| compound | theory | remark | static relative permittivity εr |
|---|---|---|---|
| amorphous Sn-S (43 at.% S, balance Sn) | ML-r2SCAN | a learned potential made the glass | 29.8 |